# Values estimated by a neural network for materials that may not exist

ML-DFT (r2SCAN) predicts that BaCu3Sn4O12 (space group P21/c) has an electron band mass of 5 m_e.